amorphous SiO₂–TiO₂–Na₂O (72 mol% SiO₂, 20.4 mol% TiO₂, 7.5 mol% Na₂O) by ML-r2SCAN+rVV10 (remark: a learned potential made the glass) => tensile modulus 60 GPa
C₉H₂₁Bi [Pc, No. 7] by ML-r2SCAN+rVV10 => predicted electronic band gap 4.12 eV
Rb₂ThGe₂O₆ [C2/m, No. 12] by ML-DFT (r2SCAN) => electron effective mass 1.03 m0
Si(001) contacted by Nb₆C₅, with Au segregation by ML-r2SCAN with HSE06 band edges (remark: this method failed a lab check) => electron Schottky barrier 0.42 eV
Hg₂ZnTeSe₂ [Cmc2₁, No. 36], (100) surface by ML-r2SCAN+rVV10 => ionization energy 5.48 eV
K₃MnZr₇Cl₂₀ [R3̄c, No. 167] by ML-r2SCAN+rVV10 => hole effective mass 6.6 m0
Ti₂RuB₂ [P4/mnc, No. 128], B vacancy migration, path: the easiest by ML-r2SCAN on a learned potential's paths => migration energy barrier 3.23 eV
ZrSi(210) (FeB structure) covered by Au(001) by ML-r2SCAN+rVV10 (remark: this method failed a lab check) => work of separation W_sep 2.78 J m-2
solid solution of antimony in gold at a temperature of 850 K by ML-DFT (r2SCAN) => free energy of grain boundary segregation -0.33 eV
amorphous SiO₂–Ta₂O₅–MgO–TiO₂ (62.3 mol% SiO₂, 19.8 mol% Ta₂O₅, 13.2 mol% MgO, 4.8 mol% TiO₂) by ML-DFT (r2SCAN) (remark: a learned potential made the glass) => energy of formation (E_form) -2.93 eV per atom
Hf₃Pt₃Zn₂ [P6₃/mcm, No. 193], (112̄0) surface by an ML model of the study of adsorption in HSE06 (starting from r2SCAN+rVV10's structures) => HSE06 adsorption energy of CO -2.01 eV
YAl₀.₅Sc₀.₅O₃–KNbO₃ heterointerface (substrate: LaScO₃(001)) by an ML model of a dielectric-dependent hybrid+SOC (remark: this method failed a lab check) => valence band offset (first layer relative to the second layer) -0.30 eV
Fr₃Mn₂Br₇ [I4/mmm, No. 139] by ML-r2SCAN+U+rVV10 => electron effective mass 0.37 m0
ordered Cd₀.₅Zn₀.₅S [Pna2₁, No. 33], Ni replacing Zn by ML-r2SCAN with HSE06 band edges (remark: further charges may be stable) => transition level ε(0/-1) measured from the VBM 2.37 eV
Sr-terminated SrHfO₃(010) (orthorhombic perovskite structure) covered by RuAl(110) by ML-r2SCAN+rVV10 with HSE06 band edges => electron Schottky barrier 2.39 eV
BaSrWO5 [Pnma], (001) surface, from the bulk band edges by ML-DFT (r2SCAN) => ionization energy 4.22 eV
Ta2Fe3Ga [R-3m] by ML-DFT (r2SCAN) => predicted electronic band gap 0.00 eV
BiSbAs₂S₆ [Cmm2, No. 35] by ML-r2SCAN+rVV10 (remark: without LO-TO splitting) => highest-frequency Γ mode without LO–TO splitting 369 cm⁻¹
cubic Co₂MnSi(211) on SnSe(100) (Pnma) by ML-r2SCAN+rVV10 (remark: this method failed a lab check) => work of separation W_sep 1.75 J m-2
Mg₂NiIrB₂C₂ [P4̄m2, No. 115] by ML-DFT (r2SCAN) => predicted electronic band gap 0.00 eV
Y2Ag5Zn12 [R-3m] by ML-DFT (r2SCAN) => free-carrier plasma frequency 4.34 eV
Ag₄CdP₁₂ [Pbcn, No. 60] by ML-DFT (r2SCAN) => static dielectric constant κ 13.8
SrSn₂O₂Cl₂ [C2/m, No. 12] by ML-r2SCAN+rVV10 => hole effective mass 1.53 m0
BaTe₂P₂ [P4₂mc, No. 105] by ML-DFT (r2SCAN) => high-frequency relative permittivity 9.1